Estimates, from a fitted model

The ML-estimated lattice constant c exhibited by hexagonal Au₂Ag₂Bi₂Se₃Cl₈ (P6̄2c, hexagonal) is 13.5 Å.